Estimated by a model fitted to DFT

When Sr(001) on anti-CdI2-structured Nb2C(0001) is calculated with ML-predicted r2SCAN+rVV10 (remark: this method has passed no lab check, and failed one on pairs that react), the W_sep is 1.83 J/m^2.

We ran ML-predicted r2SCAN+rVV10 on R-3m Y2C(10-14) on Pm-3m FeRh(100) and found that its W_sep is 2.84 J/m^2.

We ran ML-predicted r2SCAN+rVV10 on I4/mmm Ba2SnO4(001)/P63mc CuI(10-10) and found that its W_sep is 0.58 J/m^2.

We ran ML-predicted r2SCAN+rVV10 on P21/m Ta2Se3(10-1)/Pm-3n Mo3Ga(110) and found that its W_sep is 2.15 J/m^2.

When R-3m PtTe(0001)/R-3m Bi(0001) is calculated with ML-predicted r2SCAN+rVV10, the W_sep is 0.49 J/m^2.

When P6/mmm YCu5(10-10) on I-42d CuAlS2(101) is calculated with ML-predicted r2SCAN+rVV10 (remark: this method failed a lab check: work of separation), the W_sep is 1.7 J/m^2.

When I4/mcm Hf2Si(101)/Pnma BaBr2(001) is calculated with ML-predicted r2SCAN+rVV10 (remark: this method failed a lab check: work of separation), the W_sep is 0.81 J/m^2.

We ran ML-predicted r2SCAN+rVV10 on Pnma PtGe(001) on Fm-3m PbSe(100) (remark: this method failed a lab check: work of separation) and found that its W_sep is 0.77 J/m^2.